Approximate values from a learned model for possibly hypothetical materials

We ran ML-r2SCAN meta-GGA on Ni₄MnNb (C2/m) and found that its estimated band gap is 0.0 eV.
We ran ML-GGA-PBEsol on Ga₂Hf₆La₄N₅ (C2/m) and found that its estimated band gap is 0.0 eV.